All results below come from a machine-learned surrogate that estimates what the named method would give; none is a calculation or measurement. Some random noise has been added.

Property: sequential binding energy (energy with which the preformed neutral cluster holds one further neutral interstitial); system: an interstitial manganese atom attached to the BeV cluster in diamond-cubic Ge; surrogate HSE06 value: about 3.4 eV.
In the case of one fluorine atom in an interstitial position held at a monovacancy with two S substituted in its first shell in diamond cubic Si, the attachment energy (one extra neutral interstitial joining a neutral cluster, positive if bound) from surrogate HSE06 is about 2.9 eV.
For the vacancy-dopant cluster Mg2Te2V in diamond-cubic Ge (Fd-3m), the total binding energy (neutral cluster relative to all its separate neutral parts, positive if bound) at the surrogate HSE06 level of theory is 7.1 eV.
Surrogate HSE06 | Ti at an interstitial site paired with Hf at an interstitial site in diamond cubic elemental silicon (Fd3̄m) | binding energy (positive if they attract) (between neutral defects) | 1.30 eV
When the complex formed when an extra hydrogen atom between lattice sites joins the SV complex in diamond-cubic germanium (Fd-3m) is treated with surrogate HSE06, the incremental binding energy (separate cluster and interstitial minus the combined complex, all neutral) is 2.6 eV.
Applied to a N-on-Ge substitution paired with interstitial N in zinc blende SiGe (atomically ordered alloy), surrogate HSE06 gives the binding energy Eb (energy cost of separating the pair) for neutral pair from neutral constituents as 2.7 eV.
The predicted E_bind for neutral pair from neutral constituents (energy released on pairing) for substitutional sodium next to substitutional niobium (Na_Si–Nb_Si) in Si, using surrogate HSE06, is 2.8 eV.
System: the scandium–tin complex (Sc_i–Sn_Si) in elemental silicon; functional: surrogate HSE06; binding energy for neutral defects (positive = bound): 0.4 eV.
With the surrogate HSE06 functional, the binding energy (positive if they attract) (between neutral defects) for a Pt dopant on a Ge site next to an Ag dopant on a Si site (PtGe–AgSi) in zinc-blende GeSi (ordered arrangement of the alloy atoms) works out to 0.4 eV.
For a vanadium atom occupying a Ge lattice site adjacent to interstitial Sc in zinc-blende SiGe (chemically ordered alloy), the binding energy (positive if they attract) (between neutral defects) expected from surrogate HSE06 is 1.7 eV.
The entry for a Cr–S defect pair (CrSi–SGe) in zinc-blende SiGe (an ordered alloy) records the surrogate HSE06 binding energy (positive if they attract) (between neutral defects) as about 2.38 eV.
With exchange and correlation described by surrogate HSE06, the binding energy of the complex for neutral pair from neutral constituents (positive if bound) for germanium-site rhenium paired with germanium-site vanadium in zinc blende Si0.5Ge0.5 (an ordered alloy) is 1.08 eV.
Within surrogate HSE06, the pair binding energy (neutral pair from neutral constituents, isolated defects minus complex) for the Pd interstitial adjacent to substitutional Fe ($\mathrm{Pd_{i}}$–$\mathrm{Fe_{Ge}}$) in diamond-cubic Ge comes to about 1.2 eV.
This section concerns the complex formed by a chromium interstitial and a lithium substitutional in diamond cubic Si (Fd-3m, no. 227), whose complex binding energy for neutral pair from neutral constituents (isolated defects minus complex) in surrogate HSE06 is about 2.3 eV.
The surrogate HSE06 data give the binding energy Eb (positive means attraction) for neutral defects for a Sb(Si)-Sc(Si) pair in Si as 2.0 eV.
The association energy (neutral defects, positive = bound) obtained with surrogate HSE06 for C on Si's site next to Ga on Si's site in zinc-blende SiGe (F-43m, an ordered alloy) is 0.6 eV.
Our surrogate HSE06 estimate of the binding energy Eb (neutral pair from neutral constituents, positive means attraction) for a substitutional Y atom neighboring a substitutional Pt atom in silicon is 1.7 eV.
For a system consisting of a single SGaV defect in diamond cubic Si (remark: all defects neutral), the surrogate HSE06 total cluster binding energy is 4.44 eV.
